{"formula": "Al1 K2 Mg2 O12 P3", "sg": "Iba2", "xc": "ML-r²SCAN", "enthalpy of formation [eV atom⁻¹]": -2.78}
{"formula": "In8Ge2Bi", "sg": "C2/m", "xc": "ML-r²SCAN", "intraband plasma frequency [eV]": 5.69}
{"formula": "Al1 In1 Li1 O6 Sb1", "sg": "Pna21", "xc": "ML-r2SCAN+rVV10", "conduction-band effective mass [mₑ]": 0.37}
{"formula": "Ag1 Ba1 S3 Y1", "sg": "C2221", "xc": "ML-r2SCAN+rVV10", "incompressibility [GPa]": 59}
{"formula": "Ce2 Cr1 Ta3", "sg": "R-3m", "xc": "ML-r²SCAN", "estimated VBM–CBM gap [eV]": 0.00}
{"formula": "BaHf2F10", "sg": "C2/c", "case": "Gd on Ba's site", "xc": "ML-HSE", "remark": "further charges may be stable; 4f levels left out", "(1+/0) level relative to the valence band maximum [eV]": 7.89}
{"formula": "amorphous Si70Dy20Al10 oxynitride with 17% N", "xc": "ML-HSE", "remark": "a learned potential made the glass", "estimated E_g including tail states [eV]": 4.79}
{"formula": "monolayer phosphorene on Ru(10-11)", "xc": "ML-r2SCAN+rVV10 with HSE06 band edges", "remark": "this method failed a lab check", "electron injection barrier [eV]": 0.55}
{"formula": "(100) Ag1 Au1 N2 Si2 Ti2 surface", "sg": "I-4m2", "xc": "ML-r²SCAN", "surface energy per unit area [J/m2]": 0.94}
{"formula": "junction between GaSb and Zn0.3125Mg0.6875S0.25Se0.75 (substrate: GaSb(110))", "xc": "ML-HSE06 + spin-orbit coupling", "remark": "this method failed a lab check", "valence band step from Zn0.3125Mg0.6875S0.25Se0.75 to GaSb [eV]": 2.07}
{"formula": "Al1 La1 Rh4", "sg": "F-43m", "xc": "ML-r²SCAN", "estimated VBM–CBM gap [eV]": 0.00}
{"formula": "Re(0001)/α-In2Se3 monolayer (tetrahedral In down)", "xc": "ML-r2SCAN+rVV10 with HSE06 band edges", "remark": "this method failed a lab check", "electron injection barrier [eV]": 0.14}
{"formula": "Nd2TiV2As2Se4O23", "sg": "P21/c", "xc": "ML-HSE", "electronic dielectric constant": 3.33}
{"formula": "a-Na0.7Hf0.25Si0.05OxNy (N/(N+O) = 0.44)", "xc": "ML-r2SCAN with HSE06's shift", "remark": "a learned potential made the glass; this method failed a lab check", "estimated optical band gap (Tauc) [eV]": 3.00}
{"formula": "Ir(111) on top of BaSO4(100)", "xc": "ML-r2SCAN+rVV10", "remark": "this method failed a lab check", "work of separation [J/m2]": 0.59}
{"formula": "WS2 monolayer–a-Al0.8Zn0.2O1.4 interface", "xc": "ML-r2SCAN with hybrid band edges", "remark": "a learned potential made the glass; this method failed a lab check", "conduction band offset (barrier for electrons) [eV]": 1.48}